Approximate values from a learned model (not first-principles results).

Within ML-r²SCAN+rVV10 with HSE06 band edges, P-6m2 MoP(10-11) on Pm-3m Sr3BiN(110) (remark: this method failed a lab check) is found to have an n-SBH of 0.6 eV.
tetragonal FePt(101) on a tetragonal ZrO<sub>2</sub>(100) substrate was studied in ML-r²SCAN+rVV10 with HSE06 band edges (remark: this method failed a lab check), where its n-SBH equals 1.8 eV.
Within ML-r²SCAN+rVV10 with HSE06 band edges, Pm-3m TbHg(110) on Pnma BaCO3(001) (remark: this method failed a lab check; 4f levels left out) is found to have an n-SBH of 0.8 eV.
Within ML-r²SCAN+rVV10 with HSE06 band edges, cubic VN(100) on a cubic NaCl(100) substrate (remark: this method failed a lab check) is found to have an n-SBH of 2.4 eV.